Machine-learning estimates, not calculations

Mo(100) on AuSn₄(010) was studied in ML-estimated r2SCAN+rVV10, where its work per unit area to separate the interface into two free surfaces equals 3.48 J/m2.
Nb₅Se₄(110) on cubic GeTe(111) was studied in ML-estimated r2SCAN+rVV10 (remark: this method failed a lab check: work of separation), where its work per unit area to separate the interface into two free surfaces equals 0.81 J/m2.
Mg₂NF(001) on BaF₂(110) was studied in ML-estimated r2SCAN+rVV10, where its work per unit area to separate the interface into two free surfaces equals 0.73 J/m2.
Within ML-estimated r2SCAN+rVV10, Cu₆Sn₅(100) on Zr₅Te₆(11-20) is found to have a work per unit area to separate the interface into two free surfaces of 1.42 J/m2.